Predictions of a model fitted to DFT for known or invented materials (not first-principles results).

[ML-r2SCAN meta-GGA] tetragonal Ce2CuN2F2 (I4/mmm): reflectance (450 nm) = 21 %